Estimated by a model fitted to DFT

ML-estimated r2SCAN+rVV10 run on nickel monoboride (010) [Cmcm] deposited on iron(II,III) oxide (100) [Fd-3m] finished: work per unit area to separate the interface into two free surfaces = 2.28 J m-2
ML-estimated r2SCAN+rVV10 run on Co2MnGe(110) [Fm-3m] deposited on Ti3InN(111) [Pm-3m] finished: work per unit area to separate the interface into two free surfaces = 4.06 J m-2
ML-estimated r2SCAN+rVV10 run on Nb4AlC3(0001) [P6_3/mmc] deposited on titanium aluminide (110) [P4/mmm] finished: work per unit area to separate the interface into two free surfaces = 4.16 J m-2
ML-estimated r2SCAN+rVV10 run on iridium oxide (110) [P4_2/mnm] deposited on Nb6C5(021) [C2/m] finished: work per unit area to separate the interface into two free surfaces = 3.16 J m-2
ML-estimated r2SCAN+rVV10 run on zirconium triselenide (101) [P2_1/m] deposited on LaOS(110) [Cmce] finished: work per unit area to separate the interface into two free surfaces = 0.6 J m-2
ML-estimated r2SCAN+rVV10 run on Hf3AlN(001) [Cmcm] deposited on copper gallium sulfide (101) [I-42d] (remark: this method failed a lab check: work of separation) finished: work per unit area to separate the interface into two free surfaces = 2.35 J m-2
ML-estimated r2SCAN+rVV10 run on lead fluorobromide (001) [P4/nmm] deposited on Ba3TiS5(001) [I4/mcm] finished: work per unit area to separate the interface into two free surfaces = 0.71 J m-2
ML-estimated r2SCAN+rVV10 run on iridium oxide (110) [P4_2/mnm] deposited on lead telluride (100) [Fm-3m] (remark: this method failed a lab check: work of separation) finished: work per unit area to separate the interface into two free surfaces = 1.32 J m-2